Estimates for ideal, clean interfaces

film of SrSnO3(010) [Pnma] on Si3Ge(112) [P-4m2] [diamond structure (110)]; surrogate r²SCAN+rVV10; ideal work of separation (W_sep): 2 J m⁻²
film of ZrSi(111) [Cmcm] on MgCl2(0001) [P-3m1]; surrogate r²SCAN+rVV10 (remark: this method failed a lab check: work of separation); ideal work of separation (W_sep): 0.3 J m⁻²
Cmcm V2B3(010) on F-43m InAs(110); surrogate r²SCAN+rVV10 (remark: this method failed a lab check: work of separation); ideal work of separation (W_sep): 2.6 J m⁻²
film of CdSe(100) [F-43m] on YNiSb(100) [F-43m]; surrogate r²SCAN+rVV10; ideal work of separation (W_sep): 1.6 J m⁻²
film of CuAl(10-1) [C2/m] on AgLaOS(001) [P4/nmm]; surrogate r²SCAN+rVV10 (remark: this method failed a lab check: work of separation); ideal work of separation (W_sep): 2.1 J m⁻²
Im-3m Ta(100) on Pbcm TlF(100); surrogate r²SCAN+rVV10 (remark: this method failed a lab check: work of separation); ideal work of separation (W_sep): 1 J m⁻²
film of Cu2SnS3(010) [Cc] on GaP(110) [F-43m]; surrogate r²SCAN+rVV10; ideal work of separation (W_sep): 1.7 J m⁻²
film of TiAl3(101) [I4/mmm] on Hf(10-11) [P63/mmc]; surrogate r²SCAN+rVV10; ideal work of separation (W_sep): 3.5 J m⁻²
film of BiTi8O7(010) [Cmmm] on Fe(110) [Im-3m]; surrogate r²SCAN+rVV10; ideal work of separation (W_sep): 3.5 J m⁻²
film of LaGa2(0001) [P6/mmm] on Po(100) [Pm-3m]; surrogate r²SCAN+rVV10; ideal work of separation (W_sep): 2 J m⁻²
CoO-terminated PtCoO2(01−11) covered by Sr(001); surrogate r²SCAN+rVV10 (remark: this method has passed no lab check, and failed one on pairs that react); separation work: 2.5 J m⁻²
film of ZrSi2(010) [Cmcm] on TiAl(001) [P4/mmm]; surrogate r²SCAN+rVV10; ideal work of separation (W_sep): 5.2 J m⁻²